Machine-learning estimates, not calculations

Calculations on an aluminum–oxygen defect pair (Al(Hf)–O(i)) in monoclinic hafnium oxide (P21/c, No. 14) with ML-DFT-HSE06 yield a binding energy (positive if they attract) (between neutral defects) of 1.27 eV.

With ML-predicted DFT-HSE06, we obtain for a vacancy–chromium defect pair (v(Al)–Cr(i)) in alpha-alumina (R-3c, No. 167) a binding energy (positive if they attract) (v_Al(-3) + Cr_i(+2) → v_Al–Cr_i(-1)) of 4.24 eV.

With ML-predicted DFT-HSE06, we obtain for an aluminum–fluorine defect pair (AlC–FC) in 4H-silicon carbide a binding energy (positive if they attract) (Fermi level at the conduction band's bottom) of 1.42 eV.